formula, theory, remark, result
trigonal BaMg₂Sb₂(0001)/α-B₆O(01-12) stack, ML-r2SCAN+rVV10 with HSE06 band edges, -, valence band step from B₆O to BaMg₂Sb₂ 0.9 eV
F-43m AlP(110) on C2/m Ga4GeO8(001), ML-r2SCAN+rVV10 with HSE06 band edges, -, valence band step from Ga₄GeO₈ to AlP 2.4 eV
Cmcm Al2TiO5(010) on R-3 Ba2BiSbO6(11-20), ML-r2SCAN+rVV10 with HSE06 band edges, -, valence band step from Ba₂BiSbO₆ to Al₂TiO₅ -1.8 eV
hexagonal MgTe(10-10)/orthorhombic GdAlO₃(001) stack, ML-r2SCAN+rVV10 with HSE06 band edges, 4f levels left out, valence band step from GdAlO₃ to MgTe 2.7 eV
cubic CaS(100)/cuprite Cu₂O(110) stack, ML-r2SCAN+rVV10 with HSE06 band edges, -, valence band step from Cu₂O to CaS -0.8 eV
R-3m TlErS2(0001) on Pmn21 Cu2MgSiSe4(010), ML-r2SCAN+rVV10 with HSE06 band edges, 4f levels left out, valence band step from Cu₂MgSiSe₄ to TlErS₂ 1.5 eV
cubic RbCl(100)/orthorhombic Bi₂GeO₅(100) stack, ML-r2SCAN+rVV10 with HSE06 band edges, -, valence band step from Bi₂GeO₅ to RbCl -0.4 eV
rhombohedral Fe₂O₃(01-12)/cubic CsPbCl₃(100) stack, ML-r2SCAN+rVV10 with HSE06 band edges, -, valence band step from CsPbCl₃ to Fe₂O₃ -1.6 eV
cubic MgSe(100)/cubic GeTe(100) stack, ML-r2SCAN+rVV10 with HSE06 band edges, -, valence band step from GeTe to MgSe -1.4 eV
monoclinic Ba₂Bi₂O₅(10-1)/cubic Si(110) stack, ML-r2SCAN+rVV10 with HSE06 band edges, -, valence band step from Si to Ba₂Bi₂O₅ -1.4 eV
Fm-3m PbS(100) on P-421m BaSe3(100), ML-r2SCAN+rVV10 with HSE06 band edges, -, valence band step from BaSe₃ to PbS 1.3 eV
tetragonal HfO₂(100)/rhombohedral Bi₂Te₂Se(0001) stack, ML-r2SCAN+rVV10 with HSE06 band edges, -, valence band step from Bi₂Te₂Se to HfO₂ -1.6 eV